Machine-learning estimates, not calculations

| crystal | symmetry | system | theory | remark | result |
|---|---|---|---|---|---|
| monoclinic ZrO2 | P21/c | Al on Zr's site next to Ta on Zr's site | ML-estimated DFT-HSE06 | shallow levels aren't counted | (+1/0) charge transition level below the CBM 4.5 eV |
| alpha-aluminum oxide | R-3c | vacancy–Co complex (V_Al–Coᵢ) | surrogate DFT-HSE06 | shallow levels aren't counted | (+2/+1) charge transition level above the VBM 1.02 eV |
| silicon carbide | P6₃mc | interstitial Ta (Taᵢ) diffusion, 4H, q = +5 | ML-DFT-r2SCAN | - | migration barrier 2.3 eV |
| hafnia | Pca2₁ | As–vacancy complex (As_Hf–V_O) | ML-DFT-HSE06 | shallow levels aren't counted | (-3/-4) charge transition level below the CBM 0.51 eV |